Ru(0001)/single-layer GeSe contact | ML-r²SCAN+rVV10 | work of separation without relaxation: 2.51 J/m^2